NiCaBa in P2₁/m, no. 11, single Ni ↔ Ca site swap, charge: 0 by ML-r2SCAN → energy to exchange two nearby atoms 2.1 eV
Ni₃Cs₂Se₄ in Ibam, no. 72, single Ni ↔ Se site swap, charge: 0 by ML-r2SCAN → energy to exchange two nearby atoms 3.2 eV